Estimated by a model fitted to DFT

wurtzite AlN, Ca_Al-Na_Al complex by surrogate HSE06 => association energy for Ca_Al(0) + Na_Al(0) → Ca_Al–Na_Al(0) 0.69 eV